- HfH4O7As2Pu (space group P-1): ML-r2SCAN+rVV10 μ_0M 0.215 T
- V2PdP (space group P21/m): ML-r2SCAN transverse sound velocity 3.18 km s⁻¹
- GaPb2CuTe4 (space group I-42m): ML-GW (G0W0@r2SCAN) estimated SOC-corrected minimum direct gap 0.64 eV
- WTa2Si (space group Fm-3m): ML-r2SCAN imaginary part of the relative permittivity at 633 nm 25.9